Within ML-r²SCAN, Ba4Be4Ge19 in R3c, rhombohedral is found to have an estimated bandgap of 0.58 eV.

Within ML-r2SCAN+U, YCo3CuF13 in P-1, triclinic (remark: without LO-TO splitting) is found to have a highest-frequency Γ mode without LO–TO splitting of 595 cm^-1.

MnCdFe5TeO14 in R3m was studied in ML-r²SCAN, where its hole effective mass m_p* equals 3.11 m0.

Within ML-r²SCAN, K2UCo4Ni5 in P4/m, tetragonal is found to have a resistivity ρ at 300 K of 51 micro-ohm cm.

Within ML-r²SCAN, the (001) surface of Hf2Pt3In2 in I4/mmm is found to have a work function of 3.64 eV.

P6_3/mmc Dy(10-11) deposited on Pnma SrIn2O4(001) was studied in ML-r2SCAN+rVV10 with HSE06 band edges (remark: this method failed a lab check; 4f levels left out), where its n-type barrier height equals -0.26 eV.

Cu7Si2Sb3Cl3O12 in Cc was studied in ML-DD-r2SCANH with spin-orbit coupling, where its estimated bandgap equals 2.10 eV.

Within ML-r2SCAN+rVV10, the (11-26) surface plane of P2AsTe in R-3m, rhombohedral is found to have a surface energy per unit area of 0.24 J/m2.

ZrNbCuMg in F-43m, cubic was studied in ML-r²SCAN, where its plasma frequency equals 3.08 eV.

a Pm-3m RbAu(110)/Fdd2 PtF4(100) junction was studied in ML-r2SCAN+rVV10 with HSE06 band edges, where its valence band lineup (RbAu measured from PtF4) equals 2.12 eV.

PbZr0.75Sn0.25O3/LaScO3 on SrHf0.75Ti0.25O3(001) was studied in an ML model of a dielectric-dependent hybrid with spin–orbit coupling (remark: this method failed a lab check), where its valence band lineup (PbZr0.75Sn0.25O3 measured from LaScO3) equals 0.73 eV.

The H interstitial (H(i)) in Li3Zn2SbO6 in C2/m, monoclinic (in the growth limit that most favours this defect) was studied in ML-r2SCAN with HSE06 band edges (remark: further charges may be stable), where its midgap formation energy equals 0.65 eV.

The (1 0 0) surface plane of ZnSnZr5 in P4/mmm, tetragonal was studied in ML-r²SCAN, where its surface energy per unit area equals 1.67 J/m2.

Si0.5Ge0.5/In0.375Al0.625As0.5P0.5 on Ge(110) was studied in ML-HSE06 with spin–orbit coupling (remark: this method failed a lab check), where its conduction band lineup (In0.375Al0.625As0.5P0.5 measured from Si0.5Ge0.5) equals 0.18 eV.

Within ML-r²SCAN, crystalline Ta3HfN4 on amorphous HfO2 (remark: a learned potential made the glass) is found to have an unrelaxed W_sep of 1.23 J/m2.

Hg2Sr3CrO8 in R-3m, rhombohedral was studied in ML-r2SCAN+U, where its electron effective mass equals 5.3 m0.

Within ML-r2SCAN with HSE06 band edges, the HfMo2–β-Ga2O3(001) interface (remark: this method failed a lab check) is found to have an n-type barrier height of 0.08 eV.

The (1-10) surface of TeSe2 in P-1 was studied in ML-r2SCAN+rVV10, where its valence band maximum below the vacuum level equals 5.24 eV.

Within ML-r²SCAN, HfTa4Mg in P-3m1 is found to have an estimated bandgap of 0.00 eV.

The (1 0 0) surface plane of nitrosyl fluoride in P2_1/m, monoclinic (from the bulk band edges) was studied in ML-HSE06, where its valence band maximum below the vacuum level equals 8.77 eV.

a Fd-3m MgCu2(111)/I4_1/amd Sn(101) junction was studied in ML-r2SCAN+rVV10 (remark: this method failed a lab check), where its interfacial work of separation equals 2.14 J/m2.

Within ML-r²SCAN, the (11-24) surface plane of BiTiTaO6 in P-31c, trigonal (from the bulk band edges) is found to have a valence band maximum below the vacuum level of 6.12 eV.

Within ML-r2SCAN with HSE06 band edges, an O self-interstitial (O(i)) in Mg4O(AsO4)2 in P2_1/c, monoclinic (remark: further charges may be stable) is found to have a (+/0) thermodynamic transition level above the valence band edge of 1.22 eV.

Within ML-r2SCAN with HSE06 band edges, Si-site Al (Al(Si)) in BeCdSi2P4 in I-4, tetragonal (remark: further charges may be stable) is found to have a (0/-) thermodynamic transition level above the valence band edge of 0.06 eV.

PbZrO3/NaTa0.25Nb0.75O3 on Ba0.5Pb0.5TiO3(001) was studied in an ML model of a dielectric-dependent hybrid with spin–orbit coupling (remark: this method failed a lab check), where its valence band lineup (PbZrO3 measured from NaTa0.25Nb0.75O3) equals 0.82 eV.

Within ML-r2SCAN+rVV10, C7H7BrSe in P2_1, monoclinic is found to have a hole effective mass m_p* of 4.5 m0.

Within ML-r²SCAN, Sc3Al4In4Ag3 in Imm2, orthorhombic is found to have a plasma frequency of 3.32 eV.

Within ML-r2SCAN+U, SrFeCo2F8 in P2/m, monoclinic is found to have a hole effective mass m_p* of 36 m0.

Within ML-r²SCAN, Tl and P on each other's sites in Tl2YbP4O12 in I-4 (charge: 0) is found to have a total energy change on exchanging the positions of two nearby atoms of 3.46 eV.

Within an ML model of the study of a defect (r2SCAN, against HSE06's band edges), Ge-site Al (Al(Ge)) in Zr3Si2GeO12 in R32, rhombohedral (remark: further charges may be stable) is found to have a formation energy of the defect with the Fermi level at mid-gap, under growth conditions that favour it of -0.19 eV.

The dilute limit of Si doping in cobalt in I-43m, cubic was studied in ML-r²SCAN, where its ΔH_sol (elemental solute reference) equals -1.09 eV.

Within ML-r2SCAN+rVV10, a F-43m InSb(110)/Cmcm Al2TiO5(010) junction (remark: this method failed a lab check) is found to have an interfacial work of separation of 0.35 J/m2.